Estimates for ideal, clean interfaces

compound, theory, remark, work of separation [J/m2]
F-43m BeSe(110) on F-43m SiC(110), ML-estimated r2SCAN+rVV10, -, 1.49
film of tetragonal CoGa3(001) on orthorhombic Na2PtO2(010), ML-estimated r2SCAN+rVV10, this method failed a lab check: work of separation, 1.32
film of NaCl-type PaN(111) on MAX-phase Ti2GaN(0001), ML-estimated r2SCAN+rVV10, -, 3.66
film of hexagonal Hf5Si3(0001) on rhombohedral MgAl2Se4(0001), ML-estimated r2SCAN+rVV10, this method failed a lab check: work of separation, 0.78
film of orthorhombic ScAlN2(100) [wurtzite (11-20)] on tetragonal BaCu2O2(100), ML-estimated r2SCAN+rVV10, -, 2.24
film of monoclinic Ta2Se3(10-1) on 1:2 ordered perovskite Ba3MgNb2O9(11-20), ML-estimated r2SCAN+rVV10, this method failed a lab check: work of separation, 1.01
Fd-3m ZrMo2(110) on F-43m Li2AgSb(110), ML-estimated r2SCAN+rVV10, this method failed a lab check: work of separation, 2.28
film of hexagonal Sc5Si3(10-10) on orthorhombic LiC(101), ML-estimated r2SCAN+rVV10, this method failed a lab check: work of separation, 1.47
film of body-centered cubic V(110) on orthorhombic Nb2B3(010), ML-estimated r2SCAN+rVV10, -, 4.52
film of orthorhombic Pd2B(101) on hexagonal Al5C3N(0001), ML-estimated r2SCAN+rVV10, this method failed a lab check: work of separation, 1.62
Pm-3m Cu3Au(111) on R-3c NaNO3(0001), ML-estimated r2SCAN+rVV10, this method failed a lab check: work of separation, 0.39
film of cubic LaZn(110) on cubic LuNiSb(100), ML-estimated r2SCAN+rVV10, this method failed a lab check: work of separation, 1.95
film of tetragonal FePt(100) on hexagonal AuSn(0001), ML-estimated r2SCAN+rVV10, -, 3.26
film of orthorhombic FeAl6(001) on orthorhombic Fe3Al2Si4(010), ML-estimated r2SCAN+rVV10, -, 2.93
film of tetragonal MoO2(100) on hexagonal Ru(10-10), ML-estimated r2SCAN+rVV10, -, 1.93
film of hexagonal NiSb(10-10) on tetragonal BaWO4(112), ML-estimated r2SCAN+rVV10, this method failed a lab check: work of separation, 0.32
film of γ-Ni(111) on anti-ThCr2Si2-type Gd2BiO2(103), ML-estimated r2SCAN+rVV10, -, 2.07
film of MgCu2-type HfMo2(110) on cubic MgAg(110), ML-estimated r2SCAN+rVV10, -, 2.94
film of L12 PaIr3(100) on hexagonal Cd(0001), ML-estimated r2SCAN+rVV10, -, 3.05
Ta2O5(110) covered by Ni(001), ML-estimated r2SCAN+rVV10, this method failed a lab check: a work of adhesion's change between two substrates, 1.47
CuAu(101) on MgSiN2(100) (β-NaFeO2 structure), ML-estimated r2SCAN+rVV10, this method failed its lab check, 1.62
film of CsCl-type PrMg(100) on rhombohedral MoS2(0001), ML-estimated r2SCAN+rVV10, this method failed a lab check: work of separation, 1.38
film of tetragonal Ta2Si(211) on tetragonal FeNi(101), ML-estimated r2SCAN+rVV10, -, 4.23
P4/nmm BiOI(001) on Pm-3m CsBr(110), ML-estimated r2SCAN+rVV10, -, 0.22
film of half-Heusler LiAlSi(110) on t-ZrO2(100), ML-estimated r2SCAN+rVV10, -, 1.29
film of tetragonal Pt2Si(101) on rhombohedral KLuS2(0001), ML-estimated r2SCAN+rVV10, this method failed a lab check: work of separation, 0.56
film of β-ThCl4(101) on SiO2(001) [P41212], ML-estimated r2SCAN+rVV10, -, 1.18
film of rhombohedral Bi2Se3(0001) on trigonal Nd2O2Se(0001), ML-estimated r2SCAN+rVV10, -, 0.56
film of tetragonal Hf3Te2(001) on cubic AcH2(110), ML-estimated r2SCAN+rVV10, -, 0.86
ReB2(11−20) covered by Rh(111), ML-estimated r2SCAN+rVV10, "this method has passed no lab check, and failed one on pairs that react", 5.24
Pm-3m YZn(110) on Fd-3m ZnAl2S4(110), ML-estimated r2SCAN+rVV10, this method failed a lab check: work of separation, 1.72
P6/mmm YCu5(0001) on P63/mmc Ho(0001), ML-estimated r2SCAN+rVV10, -, 3.3